Properties predicted by machine learning (not first-principles results):

- Sr11Ca2Zr3Ta6O34 (P-3m1): ML-r²SCAN shifted to the HSE06 gap index of refraction along c at a wavelength of 589 nm 2.02
- Mn2BaI6 (P-31m): ML-r²SCAN shifted to the HSE06 gap + SOC index of refraction along c at a wavelength of 589 nm 2.07
- CsLiSe (Pnma): ML-r²SCAN shifted to the HSE06 gap index of refraction along c at a wavelength of 589 nm 2.09
- Ba2AgAsSe (P63/mmc): ML-r²SCAN+rVV10 shifted to the HSE06 gap index of refraction along c at a wavelength of 589 nm 3.24
- CaLa4Si3O13 (P63): ML-r²SCAN shifted to the HSE06 gap index of refraction along c at a wavelength of 589 nm 1.85
- MnPdBr4 (I4/mcm): ML-r²SCAN shifted to the HSE06 gap index of refraction along c at a wavelength of 589 nm 2.70
- LiPb2YS5 (Cmc21): ML-r²SCAN+rVV10 shifted to the HSE06 gap index of refraction along c at a wavelength of 589 nm 3.04
- TlCd2F7 (Cmmm): ML-r²SCAN shifted to the HSE06 gap index of refraction along c at a wavelength of 589 nm 1.61